Estimates from a network trained on simulations for materials that may not exist (not first-principles results)

crystal  symmetry  case  method  impurity solution energy relative to its pure element [eV]
elemental bismuth (Bi)  R-3m  dilute Cu dopant  ML-r2SCAN+rVV10  1.65
aluminium (Al)  P63/mmc  dilute O dopant  ML-r2SCAN  -2.02
metallic silver (Ag)  P63/mmc  dilute S dopant  ML-r2SCAN  0.35
elemental tin (Sn)  R-3m  dilute Ru dopant  ML-r2SCAN+rVV10  1.79
omega-hafnium metal  -  dilute Ge dopant  ML-r2SCAN  -0.61
Pt  Fm-3m  dilute In solute  ML-r2SCAN  -1.69
fcc gold  -  dilute Ga dopant  ML-r2SCAN  -0.22
Cr  Im-3m  dilute Ti solute  ML-r2SCAN  0.39
body-centered cubic strontium  -  dilute Rh dopant  ML-r2SCAN  0.13
Ir  P63/mmc  dilute Ge solute  ML-r2SCAN  0.40